Values estimated by a neural network for materials that may not exist (not calculations):

Formula & Space group & Functional & ε$_2$ at 2 eV excluding the intraband (Drude) term \\
\hline
Co$_6$Sc$_{29}$C$_2$S$_8$ & P$\bar{3}$m1 & ML-r²SCAN & 15.5 \\
Te$_8$C$_4$O$_3$N & R$\bar{3}$m & ML-r²SCAN & 6.8 \\
Y4PSe3 & I4/mmm & ML-r2SCAN+rVV10 & 1.36 \\
Sn$_2$Zr$_6$O & P4/mnc & ML-r²SCAN & 18.3 \\
Ba3Zr2S6 & R-3c & ML-r2SCAN+rVV10 & 0.74 \\
MnCrCaP$_2$ & I$\bar{4}$m2 & ML-r²SCAN & 12.3 \\
Ga$_4$Mg$_5$Cu$_2$ & P2/m & ML-r²SCAN & 19.9 \\
Pd$_4$MoNb$_3$Hf$_8$ & I4/mmm & ML-r²SCAN & 21.6 \\
Bi$_2$Al$_2$Y$_3$La$_2$Ca & Pm & ML-r²SCAN & 14.1 \\
MgZnGa & P63mc & ML-r²SCAN & 50.3 \\
Sn$_2$CuPt$_4$ & P4$_2$/mnm & ML-r²SCAN & 17.4 \\
NiNbSe$_2$S & P6/mmm & ML-r2SCAN+rVV10 & 11.1 \\
ordered Sr$_{1.5}$Ca$_{0.5}$Zn & P4/mmm & ML-r²SCAN & 6.9 \\
Sr$_4$IrLa & P$\bar{6}$m2 & ML-r²SCAN & 8.6 \\
ZnAu$_6$La$_2$ & P$\bar{3}$m1 & ML-r²SCAN & 15.3 \\
AuPd$_2$Hf & I4/mmm & ML-r²SCAN & 21.2 \\
Ti5Ba4Zn & P4/mmm & ML-r²SCAN & 15.7 \\
Pt$_3$Sn$_{10}$Zn$_{15}$Mg$_2$ & Cmmm & ML-r²SCAN & 30.7 \\
Sc5HfC4 & C2/m & ML-r2SCAN+rVV10 & 14.6 \\
Au$_6$Pt$_4$Ag$_{15}$Al$_5$ & Pmm2 & ML-r²SCAN & 10.2 \\
TiPtAl & P-62m & ML-r²SCAN & 26.5 \\
PtRh$_6$Cr$_2$ & C2/m & ML-r²SCAN & 34.1 \\
PdAl$_3$O & Pmma & ML-r²SCAN & 14.9 \\
ordered AgTe$_{1.5}$S$_{0.5}$ & C2/m & ML-r2SCAN+rVV10 & 14.3 \\